To the reader: each result here is what a machine-learned model estimates the named functional would give, not a calculation or measurement. Some random noise has been added.

Q: What is the ML-HSE06 pairwise binding energy for the nearest-neighbour configuration of a single F atom replacing O and P on the O sublattice in HfO2 (Pca21) (remark: all defects neutral)? A: 2.8 eV.
Q: What is the ML-HSE06 pairwise binding energy for one Br atom in place of a host Si atom paired with substitutional Cu at nearest-neighbour distance in silicon (remark: all defects neutral)? A: 2.81 eV.
Result for the Zn(0001)/corundum-type Al2O3(0001) stack with O impurities at 8.9e14 cm⁻² between the layers (remark: this method failed a lab check: a work of adhesion's change between two substrates), ML-r2SCAN+rVV10 level, relaxed work of separation (impurity left on the energetically preferred surface): 1.9 J/m².
Result for the nearest-neighbour configuration of O at an interstitial site and the Ag interstitial in zinc-blende AlAs (remark: all defects neutral), ML-HSE06 level, defect-defect binding energy: about 1.3 eV.
